Surrogate-model predictions:

ML-r²SCAN run on Lu4C3 (space group I-43d) finished: compression modulus = 104 GPa